film of GdSi2 on BeTe(001); ML-r2SCAN with HSE06 band edges (remark: this method failed a lab check; 4f levels left out); φBn: 1.6 eV